Machine-learning estimates, not calculations

Ti₃Al (202̄1) (P6₃/mmc)/TiSi₂ (001) (Cmcm)
functional: ML-predicted r2SCAN+rVV10
work of separation (WoS): 3.64 J/m2

Mg (101̄1) (P6₃/mmc)/PbSe (100) (Fm3̄m)
functional: ML-predicted r2SCAN+rVV10
remark: this method failed a lab check: work of separation
work of separation (WoS): 0.99 J/m2

Al (111)/orthorhombic perovskite-structured NaTaO₃ (001)
functional: ML-predicted r2SCAN+rVV10
remark: this method failed a lab check: a work of adhesion's change between two substrates
interfacial cleavage energy: 0.96 J/m2

V₅Si₃ (110) (I4/mcm)/Ca₄As₂O (001) (I4/mmm)
functional: ML-predicted r2SCAN+rVV10
remark: this method failed a lab check: work of separation
work of separation (WoS): 1.45 J/m2

Co₂FeAl (100) (Fm3̄m)/Ir₂P (100) (Fm3̄m)
functional: ML-predicted r2SCAN+rVV10
work of separation (WoS): 6.28 J/m2

ThO₂ (111) (Fm3̄m)/TlInTe₂ (110) (I4/mcm)
functional: ML-predicted r2SCAN+rVV10
work of separation (WoS): 0.5 J/m2

P4/mmm TiAl(110) on P42/nmc Nb4O5(100)
functional: ML-predicted r2SCAN+rVV10
work of separation (WoS): 3.05 J/m2

Fe₂B (001) (I4/mcm)/TiSi₂ (021) (Cmcm)
functional: ML-predicted r2SCAN+rVV10
work of separation (WoS): 3.95 J/m2